| Crystal | Symmetry | Theory | Remark | Predicted E_gap [eV] |
|---|---|---|---|---|
| FeK2O3Tl | #12 | ML-r²SCAN | - | 2.17 |
| Al4NiRhSr2 | #38 | ML-r²SCAN | - | 0.00 |
| Ba2Br2Mn | #166 | ML-optB86b-vdW | - | 0.00 |
| ordered Sr2Hf3Sn0.375Ge2.625O2 | #156 | ML-r²SCAN | - | 0.00 |
| CN2Y4 | #166 | ML-rev-vdW-DF2 | - | 0.00 |
| CS5SrZr3 | #63 | ML-r²SCAN | - | 0.00 |
| Ba2CsO6Pu | #69 | ML-r²SCAN+U | - | 2.12 |
| PrSiW | #139 | ML-r²SCAN+rVV10 | 4f levels left out | 0.00 |
| CsLi3Si4O10 | C2/m | ML-r²SCAN+rVV10 | - | 5.43 |
| GaLaNb | #194 | ML-r²SCAN | - | 0.00 |
| O4Os3Sb2 | #14 | ML-r²SCAN+rVV10 | - | 0.00 |
| Ge4Pd2Sr | #12 | ML-r²SCAN | - | 0.00 |